Neural-network predictions for possibly hypothetical materials (not calculations)

With ML-r2SCAN+rVV10, we obtain for Cu2SiTe3 (Cc) (at 300 K) a lattice thermal conductivity κ_L for 100 nm grains of 3.23 W/m·K.
Calculations on RbAl(SeO4)2 (P-3) (at 300 K) with ML-r2SCAN yield a lattice thermal conductivity κ_L for 100 nm grains of 1.68 W/m·K.
Calculations on CuScZrS4 (Imma) (at 300 K) with ML-r2SCAN yield a lattice thermal conductivity κ_L for 100 nm grains of 2.64 W/m·K.
Calculations on O3SrTi (R-3, no. 148) (at T = 300 K) with ML-r2SCAN+U yield a lattice thermal conductivity κ_L for 100 nm grains of 3.08 W/m·K.